Estimated by a model fitted to DFT

formula & symmetry & system & method & remark & result \\
\hline
monoclinic hafnia & - & boron–hydrogen complex (B_Hf–H_i) & surrogate DFT-HSE06 & shallow levels aren't counted & transition level (0/-2) above E_v 4.17 eV \\
theta-Al2O3 & C2/m & P on O's site next to interstitial F & estimated DFT-HSE06 & shallow levels aren't counted & double donor level (+2/+1) above E_v 1.9 eV \\
CuAu-I ordered InGaAs2 & P-4m2 & Ni on Ga's site next to interstitial vanadium (V, which isn't a vacancy), an ordered alloy & ML-DFT-HSE06 & shallow levels aren't counted & double donor level (+2/+1) above E_v 0.28 eV \\
beta-Ga2O3 & C2/m & Be on Ga's site next to W on Ga's site & ML-estimated DFT-HSE06 & shallow levels aren't counted & donor level (+1/0) above E_v 2.85 eV \\
alpha-quartz SiO2 & P3221 & Ge on Si's site next to Na on Si's site & ML-predicted DFT-HSE06 & shallow levels aren't counted & donor level (+1/0) above E_v 1.46 eV \\
anatase (titanium dioxide) & - & iron–hydrogen complex (Fe_i–H_i) & ML-estimated DFT-HSE06 & shallow levels aren't counted & triple donor level (+3/+2) above E_v 2.29 eV \\
3C-SiC & F-43m & complex formed by potassium in an interstitial position and manganese substituting for carbon & ML-estimated DFT-HSE06 & shallow levels aren't counted & triple donor level (+3/+2) above E_v 0.04 eV \\
HZO & Pc & cadmium–chromium complex (Cd_Hf–Cr_i), chemically ordered alloy & ML-predicted DFT-HSE06 & shallow levels aren't counted & acceptor ionization energy (0/-1) 3.37 eV \\